Machine-learning estimates, not calculations

According to surrogate HSE06 hybrid DFT, a pair made of hydrogen in an interstitial position and hafnium substituting for gallium (H_i–Hf_Ga) in zincblende gallium(III) antimonide has a pairing energy (EF at the VBM, isolated defects minus complex) of -0.08 eV.
At the ML-HSE06 hybrid DFT level, a pair made of fluorine substituting for arsenic and antisite arsenic on the boron sublattice (F_As–As_B) in cubic boron monoarsenide [No. 216] shows a pairing energy ((As_B-F_As)^{1+} formed from As_B^{1+} + F_As^{0}, isolated defects minus complex) of 2.65 eV.
At the surrogate HSE06 hybrid DFT level, a pair made of substitutional scandium and substitutional nitrogen (Sc_C–N_C) in cubic diamond (carbon) (remark: shallow levels aren't counted) shows an acceptor ionization energy (0/1-) of 4.57 eV.
At the ML-estimated HSE06 hybrid DFT level, a pair made of cobalt in an interstitial position and a zirconium-site vacancy (Co_i–V_Zr) in ordered Hf0.5Zr0.5O2 [No. 7] (an ordered alloy) shows a pairing energy (Fermi level at the host's own trapped hole's level, isolated defects minus complex) of 1.63 eV.